crystal, space group, system, functional, remark, result
niobium, -, isolated V solute atom, ML-r²SCAN, -, heat of solution ΔH_sol from the pure element 0.25 eV
"amorphous aluminum gallium oxynitride (Ga/(Al+Ga) = 0.5, N/(N+O) = 0.22)", -, -, ML-r²SCAN, a learned potential made the glass, E_form -2.28 eV per atom
Mn9Ge7As9Se13, "C2/c, No. 15", -, ML-r²SCANh, -, predicted bandgap 0.10 eV
Cu2As/Si(110) Schottky contact, -, -, ML-r²SCAN with HSE06 band edges, this method failed a lab check, φBn 0.54 eV
Al5Ir6Hf, "Immm, No. 71", -, ML-r²SCAN, -, plasma frequency 4.29 eV
MnCo2Se4, "C2/m, No. 12", (111) surface plane, an ML model of the study of adsorption in HSE06 (starting from r²SCAN's structures), -, CO adsorption energy (HSE06) -1.01 eV
Mo3WCo3, "R3m, No. 160", -, ML-r²SCAN, -, plasma frequency 2.81 eV
monolayer SnS2 supported on CuZn(110), -, -, ML-r²SCAN+rVV10 with HSE06 band edges, this method failed a lab check, φBn 0.66 eV
WNbB, "P1, No. 1", -, "ML-r²SCAN, from the Fermi surface", -, average plasma frequency 3.56 eV
MnPd/a-SiO2 interface, -, -, ML-r²SCAN, a learned potential made the glass; this method failed a lab check, WF_eff 4.42 eV
MgCu2GeO4, "P2/c, No. 13", N_i, "an ML model of the study of a defect (r²SCAN, against HSE06's band edges)", further charges may be stable, defect formation energy at mid-gap under the most favorable growth conditions 4.76 eV
AgMgVO4, Pnma, Pd on Ag's site, ML-r²SCAN with HSE06 band edges, further charges may be stable, (0/+) donor level above the valence band 1.80 eV
AuRhSr2Sb2, "P-6m2, No. 187", -, ML-r²SCAN+rVV10, -, B0 64 GPa
junction between Ga0.625Al0.375N and Al0.6875In0.3125N (substrate: GaN(0001)), -, -, ML-HSE06 with spin–orbit coupling, this method failed a lab check, CBO (second layer − the first layer) -0.65 eV
Cr2CaK2O8, "R-3m, No. 166", -, ML-HSE06, -, predicted bandgap 4.16 eV
"amorphous zirconium boron oxynitride (B/(Zr+B) = 0.1, N/(N+O) = 0.79)", -, -, ML-r²SCAN, a learned potential made the glass, static dielectric constant 29.0